Machine-learning estimates, not calculations

[estimated HSE] hafnium(IV) oxide [Pca21, no. 29], K_Hf-W_Hf pair: Eb ((K_Hf–W_Hf)^2- formed from K_Hf^3- + W_Hf^+, > 0 is attractive) = 0.95 eV
[estimated HSE] 4H-carborundum, Sc_C-Ti_Si pair: Eb ((Sc_C–Ti_Si)^- formed from Sc_C^- + Ti_Si^0, > 0 is attractive) = 0.67 eV
[ML-HSE] zinc monoxide, Na_Zn-Te_O pair: Eb ((Na_Zn–Te_O)^3+ formed from Na_Zn^- + Te_O^2+ + 2 h⁺, > 0 is attractive) = 2.95 eV
[estimated HSE] alpha-Al2O3 [R-3c], Li on Al's site next to interstitial F: Eb ((Li_Al–F_i)^+ formed from Li_Al^+ + F_i^0, > 0 is attractive) = 1.5 eV
[ML-estimated HSE] α-quartz silicon(IV) oxide, I_O-Li_i pair: Eb (EF at the CBM, > 0 is attractive) = 1.36 eV
[estimated HSE] monoclinic zirconium(IV) oxide [P21/c, no. 14], Ga_Zr-Fe_i pair: Eb ((Ga_Zr–Fe_i)^0 formed from Ga_Zr^- + Fe_i^+, > 0 is attractive) = 0.82 eV
[surrogate HSE] monoclinic gallium sesquioxide, Zr_Ga-Ni_i pair: Eb (Fermi level at the host's own trapped hole's level, > 0 is attractive) = -0.91 eV
[surrogate HSE] tungstenite (tungsten(IV) sulfide) [P63/mmc, no. 194], Al_W-La_W pair: Eb ((Al_W–La_W)^3- formed from Al_W^2- + La_W^-, > 0 is attractive) = 0 eV
[ML-HSE] gallium mononitride, Cd_Ga-N_Ga pair: Eb ((Cd_Ga–N_Ga)^- formed from Cd_Ga^- + N_Ga^0, > 0 is attractive) = 0.5 eV
[estimated HSE] hafnium zirconate [Pc, no. 7], Y_Zr-Fe_i pair, compositionally ordered alloy: Eb ((Y_Zr–Fe_i)^3+ formed from Y_Zr^- + Fe_i^4+, > 0 is attractive) = 0.87 eV
[ML-estimated HSE] wurtzite AlN [P63mc], As on N's site next to Ti on Al's site: Eb ((As_N–Ti_Al)^4+ formed from As_N^3+ + Ti_Al^+, > 0 is attractive) = -0.98 eV
[estimated HSE] wurtzite BeO [P63mc], Re on Be's site next to interstitial Li: Eb ((Re_Be–Li_i)^2+ formed from Re_Be^+ + Li_i^+, > 0 is attractive) = -0.62 eV